crystal	method	remark	E_v(β-Al₁.₅Ga₀.₅O₃) - E_v(β-AlGaO₃) [eV]
β-Ga₀.₅Al₁.₅O₃/β-AlGaO₃ heterojunction on β-Al₀.₅Ga₁.₅O₃(001)	an ML model of a dielectric-dependent hybrid + spin-orbit coupling	this method failed a lab check	-0.17